Task: estimate the ML-DFT (r2SCAN) result for W$_{2}$Pt$_{8}$Ir$_{5}$Cd$_{14}$Ba$_{7}$ in Pnma.
Answer: cohesive energy of the solid 3.93 eV atom⁻¹

Q: What does ML-DFT (r2SCAN) give for V$_{6}$Mn$_{6}$Au in P6/mmm?
A: The cohesive energy of the solid is 4.00 eV atom⁻¹.

Q: What does ML-r²SCAN+rVV10 give for Bi$_{2}$OF$_{4}$ in Ima2?
A: The cohesive energy of the solid is 4.03 eV atom⁻¹.

Task: estimate the ML-r²SCAN+rVV10 result for ScOsO in P$\bar{1}$.
Answer: cohesive energy of the solid 7.20 eV atom⁻¹

Q: What does ML-DFT (r2SCAN) give for RuSr$_{6}$S$_{4}$ in Cmcm?
A: The cohesive energy of the solid is 4.29 eV atom⁻¹.

Q: What does ML-r²SCAN+rVV10 give for AlK$_{3}$Sb$_{2}$ in Ibam?
A: The cohesive energy of the solid is 2.57 eV atom⁻¹.

Task: estimate the ML-DFT (r2SCAN) result for Mg6InGa5 in Immm.
Answer: cohesive energy of the solid 2.33 eV atom⁻¹

Q: What does ML-DFT (r2SCAN) give for SnPt$_{12}$In$_{3}$ in P4/mmm?
A: The cohesive energy of the solid is 5.35 eV atom⁻¹.

Task: estimate the ML-r²SCAN+rVV10 result for U$_{2}$LiRbS$_{5}$ in I4/mcm.
Answer: cohesive energy of the solid 5.04 eV atom⁻¹

Q: What does ML-r²SCAN+rVV10 give for ZnRuMg in P4/nmm?
A: The cohesive energy of the solid is 3.45 eV atom⁻¹.

Task: estimate the ML-DFT (r2SCAN) result for GdCuAs2 in P4/nmm.
Answer: cohesive energy of the solid 4.34 eV atom⁻¹

Q: What does ML-DFT (r2SCAN) give for Sc2Cu7In3 in P2/m?
A: The cohesive energy of the solid is 3.73 eV atom⁻¹.

Q: What does ML-r²SCAN+rVV10 give for Ir$_{2}$TaZr in Fm$\bar{3}$m?
A: The cohesive energy of the solid is 7.78 eV atom⁻¹.

Task: estimate the ML-r²SCAN+rVV10 result for nickel(III) sulfide in Cmcm.
Answer: cohesive energy of the solid 4.13 eV atom⁻¹

Task: estimate the ML-DFT (r2SCAN) result for Cu$_{2}$BaP$_{2}$ in I4/mmm.
Answer: cohesive energy of the solid 3.99 eV atom⁻¹

Task: estimate the ML-DFT (r2SCAN) result for CuNi$_{2}$Sc$_{6}$ in Immm.
Answer: cohesive energy of the solid 4.42 eV atom⁻¹

Task: estimate the ML-DFT (r2SCAN) result for RhThH$_{6}$ in R$\bar{3}$m.
Answer: cohesive energy of the solid 3.54 eV atom⁻¹

Task: estimate the ML-r²SCAN+rVV10 result for Y$_{18}$RbTe$_{21}$ in P$\bar{6}$2m.
Answer: cohesive energy of the solid 4.91 eV atom⁻¹

Q: What does ML-DFT (r2SCAN) give for Sn$_{2}$ZrZn$_{2}$O$_{8}$ in C2/m?
A: The cohesive energy of the solid is 5.05 eV atom⁻¹.

Q: What does ML-r²SCAN+rVV10 give for Zn$_{2}$O$_{2}$Cl$_{2}$ in P$\bar{3}$m1?
A: The cohesive energy of the solid is 3.11 eV atom⁻¹.

Q: What does ML-DFT (r2SCAN) give for PbRbF$_{5}$ in Imma?
A: The cohesive energy of the solid is 3.47 eV atom⁻¹.

Q: What does ML-DFT (r2SCAN) give for IrK$_{2}$Ba$_{3}$O$_{6}$ in C2/m?
A: The cohesive energy of the solid is 4.67 eV atom⁻¹.

Q: What does ML-DFT (r2SCAN) give for Rh$_{2}$Mg$_{2}$Li$_{2}$B in I4/mmm?
A: The cohesive energy of the solid is 3.67 eV atom⁻¹.

Q: What does ML-r²SCAN+rVV10 give for InZn$_{2}$RbS$_{4}$ in I$\bar{4}$?
A: The cohesive energy of the solid is 3.36 eV atom⁻¹.

Task: estimate the ML-DFT (r2SCAN) result for Al$_{2}$AsSb in P3m1.
Answer: cohesive energy of the solid 3.53 eV atom⁻¹

Task: estimate the ML-DFT (r2SCAN) result for Hf$_{10}$Zr$_{3}$Al$_{2}$As$_{20}$Os$_{10}$Pd$_{10}$ in P4mm.
Answer: cohesive energy of the solid 5.56 eV atom⁻¹

Q: What does ML-DFT (r2SCAN) give for Ga$_{3}$Fe$_{12}$Mn in P4/mmm?
A: The cohesive energy of the solid is 4.25 eV atom⁻¹.

Task: estimate the ML-DFT (r2SCAN) result for Sn$_{3}$Ga$_{4}$ in I$\bar{4}$3d.
Answer: cohesive energy of the solid 2.87 eV atom⁻¹

Task: estimate the ML-DFT (r2SCAN) result for CaAgTi(AsO4)3 in R3c.
Answer: cohesive energy of the solid 4.63 eV atom⁻¹

Q: What does ML-DFT (r2SCAN) give for barium selenate in I4$_{1}$/amd?
A: The cohesive energy of the solid is 4.48 eV atom⁻¹.

Task: estimate the ML-DFT (r2SCAN) result for AlPd$_{3}$Ca in Imma.
Answer: cohesive energy of the solid 4.34 eV atom⁻¹

Task: estimate the ML-DFT (r2SCAN) result for Ba3IrO5 in Pnnm.
Answer: cohesive energy of the solid 5.35 eV atom⁻¹